Read every value below as a machine-learned estimate of what the stated method would give, not as a calculation or measurement. Some random noise has been added.

Method: estimated DFT-HSE06; property: complex binding energy (positive if bound) for neutral pair from neutral constituents; structure: a pair made of interstitial Cr and an In atom occupying a Ti lattice site (Cr_i–In_Ti) in anatase TiO2 (I4_1/amd); value: 3.8 eV.
Estimated DFT-HSE06 | a vacancy of Zn next to Be on Zn's site in zinc-blende ZnS (F-43m) | binding energy of the complex for neutral pair from neutral constituents (positive means attraction) | about 0.60 eV
Method: estimated DFT-HSE06; property: pairing energy (neutral defects, positive = bound); structure: the vacancy–rhenium complex (VGa–ReGa) in monoclinic gallia; value: about 3.10 eV.
The complex binding energy (positive = bound) for neutral defects for a phosphorus–manganese defect pair (PTe–MnCd) in cubic CdTe, according to estimated DFT-HSE06, is 1.6 eV.
Evaluating the E_bind for neutral defects (positive means attraction) for Sn on Al's site next to interstitial Ru in α-Al2O3 (R-3c) with estimated DFT-HSE06 gives -0.27 eV.
The estimated DFT-HSE06 result for the E_bind (positive = bound) for neutral defects of a pair made of Bi incorporated on the Cd sublattice and H incorporated on the Te sublattice in zinc blende cadmium telluride (F-43m) is 1.4 eV.
For a defect pair of interstitial Ta and a substitutional Mn impurity at the Mo site (Ta_i–Mn_Mo) in molybdenite (molybdenum(IV) sulfide) (P6_3/mmc, hexagonal), estimated DFT-HSE06 gives the binding energy (positive if they attract) (between neutral defects) as 1.9 eV.
For the lanthanum–selenium complex (La_{Be}–Se_{O}) in wurtzite BeO (P63mc), estimated DFT-HSE06 gives the binding energy E_b (> 0 is attractive) for neutral defects as about -1.52 eV.
In the case of a complex of Cr at an interstitial site and a substitutional W impurity (Cr_i–W_C) in carbon (Fd-3m, #227), the binding energy (positive if they attract) (between neutral defects) from estimated DFT-HSE06 is 4.6 eV.
In estimated DFT-HSE06, the association energy (positive if bound) for neutral pair from neutral constituents associated with Si on Sb's site next to interstitial vanadium in zinc-blende GaSb (F-43m) is about 1.5 eV.
The predicted binding energy of the complex (> 0 is attractive) for neutral defects for B in an interstitial position paired with an Y dopant on a Zr site in monoclinic zirconia, using estimated DFT-HSE06, is 4.8 eV.
The estimated DFT-HSE06 value of the pairing energy for neutral defects (> 0 is attractive) for a complex of the Mn interstitial and a Sb atom occupying a Hf lattice site (Mn_i–Sb_Hf) in monoclinic ordered Hf0.5Zr0.5O2 (Pc, ordered alloy structure) is 1.3 eV.
Next is the Cl–Ru complex (Cl(O)–Ru(i)) in theta-aluminum(III) oxide, where estimated DFT-HSE06 puts the E_b (neutral pair from neutral constituents, positive = bound) at -0.1 eV.
We consider the Li interstitial paired with P substituting for W (Li_{i}–P_{W}) in 2H-tungsten diselenide (No. 194), for which the estimated DFT-HSE06 binding energy (positive if they attract) (between neutral defects) is 1.6 eV.
Property: Eb for neutral pair from neutral constituents (positive means attraction); system: interstitial Co next to interstitial Cr in cubic BAs (F-43m); estimated DFT-HSE06 value: about 1.2 eV.
As for a sodium–zirconium defect pair (Na_i–Zr_i) in cubic indium oxide, the Eb (energy released on pairing) for neutral defects with estimated DFT-HSE06 comes out at -0.26 eV.
Estimated DFT-HSE06 binding energy of the complex for neutral pair from neutral constituents (positive means attraction) for the Mn_Al–Ti_Al center in alpha-aluminium oxide: 1.8 eV.
For ML MoS2 containing Ca on the Mo sublattice and an extra Cu atom on the monolayer as nearest neighbours, the neutral-state binding energy expected from estimated DFT-HSE06 is about 2.3 eV.
